The following values are all machine-learning estimates of the named functional's results, rather than calculations or measurements. Some random noise has been added.

In the ML-predicted DFT (r2SCAN) description of the Ir(111)/TaN(001) (rock salt type) interface after the addition of 1.2e15 atoms/cm² of Cl (remark: not checked against measurements), the relaxed film-substrate work of separation is 0.3 J/m^2.
Note that the ML-predicted hybrid DFT (HSE06) pairing energy (neutral pair from neutral constituents, energy released on pairing) for Re on Sr's site next to interstitial Au in tetragonal SrTiO3 (I4/mcm) is 5.20 eV.
For the work of separation of the Sn(100)/lithiophosphate-structured Li3PO4(110) boundary decorated with Ti at a coverage of 0.67 ML (remark: not checked against measurements), ML-predicted DFT (r2SCAN) yields 0.0 J/m^2.
The ML-predicted hybrid DFT (HSE06) value of the pair binding energy (neutral pair from neutral constituents, > 0 is attractive) for a nearest-neighbor Fe_i–Sb_W pair in 2H-WSe2 (P6_3/mmc) is 1.9 eV.
This section concerns a film of Au(111) on rutile-structured SnO2(101) with C at 3.7 atoms per nm² at the interface (remark: this method failed a lab check: a work of adhesion's change between two substrates), whose film-substrate work of separation (including relaxation, with the impurity remaining on the surface where it is more stable) in ML-predicted r2SCAN+rVV10 is 0.41 J/m^2.
In the ML-predicted r2SCAN+rVV10 description of the interface between Mg(0001) and anti-rutile-structured Ti2N(111) containing 6.2e14 H atoms per square centimetre (remark: this method has passed no lab check, and failed one on pairs that react), the relaxed adhesion energy (work per area to split the interface, minimized over which surface keeps the impurity) is about 1.38 J/m^2.
For reference, the ML-predicted DFT (r2SCAN) interface segregation energy (referenced to the dopant inside the semiconductor, negative if the best interface site attracts it) for an interstitial Mn atom at an interface site in the W/Ge(100) stack (remark: an idealized interface) is -2.06 eV.
Next is the Fe_i defect attached to a cluster of three S substituted next to a vacancy in diamond cubic Si (Fd-3m) (remark: all defects neutral), where ML-predicted hybrid DFT (HSE06) puts the binding energy of the added interstitial at 1.4 eV.
As for Fe2P-structured Pd2Si(11-21) coated with Sn(100), with Cl at an areal density of 10.4 nm^-2 at the boundary (remark: not checked against measurements), the relaxed film-substrate work of separation with ML-predicted DFT (r2SCAN) comes out at 0.46 J/m^2.
For an interstitial Ag atom at the boundary between SiGe(110) and a film of NiSi2 (remark: an idealized interface), ML-predicted DFT (r2SCAN) gives the interface segregation energy as about -1.48 eV.
This section concerns the Ni<sub>Si</sub>-W<sub>Si</sub> complex in zircon-type ZrSiO<sub>4</sub>, whose pair binding energy for neutral defects (positive if bound) in ML-predicted hybrid DFT (HSE06) is 2.36 eV.
The relaxed work of adhesion that ML-predicted r2SCAN+rVV10 assigns to the Ag(111)/X1 oxyorthosilicate-structured La2SiO5(-101) interface after the addition of an amount of Si equivalent to 2/3 ML (remark: this method failed a lab check: a work of adhesion's change between two substrates) is 1.0 J/m^2.
ML-predicted hybrid DFT (HSE06) predicts the pair binding energy for neutral defects (positive = bound) for an interstitial Co atom complexed with C incorporated on the O sublattice in A-lanthanum(III) oxide to be about 4.8 eV.
Turning to the Ca(001)/B-terminated aluminium diboride-structured ZrB2(0001) stack with H impurities at 6.7e14 cm⁻² between the layers (remark: this method has passed no lab check, and failed one on pairs that react), the ML-predicted r2SCAN+rVV10 relaxed film-substrate work of separation amounts to 2.9 J/m^2.
ML-predicted DFT (r2SCAN) predicts the work of separation (relaxed, with the impurity staying on whichever surface gives the lower energy) for a layer of NiAl(110) on a substrate of Y-terminated aluminium diboride-structured YB2(0001) with a sheet density of 5.3e14 F atoms per cm² sandwiched between them (remark: not checked against measurements) to be 0.5 J/m^2.
